MgPt2O2(AsO4)2 (Fdd2, orthorhombic) by ML-DFT-r2SCAN → elastic constant (C33) 217 GPa
Au8ZnGe2 (C2/m) by ML-DFT-r2SCAN → elastic constant (C33) 140 GPa
BaSr2Hf9O24 (Pc, monoclinic) by ML-r2SCAN+U → elastic constant (C33) 235 GPa
InSe3 (P1, triclinic) by ML-DFT-r2SCAN → elastic constant (C33) 30 GPa